In place of calculations or measurements, all entries below give a machine-learned model's estimate of what the named method would yield. Some random noise has been added.

Density functional theory with surrogate r²SCAN+rVV10 puts the work of separation for Sb (0001) deposited over 1.0e15 atoms/cm² of Ti on Sc2O3 (110) (remark: this method failed a lab check: a work of adhesion's change between two substrates) at about 0.4 J m-2.
Using surrogate HSE, we find that the pairing energy for neutral defects (> 0 is attractive) for Br on S's site next to C on S's site in zinc-blende ZnS (F-43m) is about 3.7 eV.
For Rh (111) on CoSi (001) with P at a coverage of 0.40 ML trapped beneath the film (remark: not checked against measurements), the relaxed separation work expected from surrogate r²SCAN is about 1.8 J m-2.
The value we adopt for the surrogate r²SCAN minimum segregation energy (interface minus semiconductor interior, at the most favourable site) of the Ru interstitial where Ga meets Si (110) (remark: an idealized interface) is -1.8 eV.
If you need the binding energy (positive if they attract) (between neutral defects) for N on C's site next to interstitial Pd in 4H-SiC (P63mc), surrogate HSE gives about 2.20 eV.
Going by surrogate r²SCAN, the bulk-to-interface segregation energy for the Na interstitial in the interfacial region of a-Ta0.6Si0.4O2.3/Si (100) (remark: an idealized interface; a learned potential made the glass) should be -2.97 eV.
At the surrogate r²SCAN level, the relaxed work of adhesion for W (110) bonded to LaAlO3 (11-20) with 3.7 atoms/nm² of C in between (remark: not checked against measurements) is about 1.4 J m-2.
For the binding energy (positive if they attract) (between neutral defects) for an antimony substitutional on silicon adjacent to the sulfur interstitial in zinc-blende GeSi (No. 216, ordered alloy structure), the surrogate HSE value is about 0.6 eV.
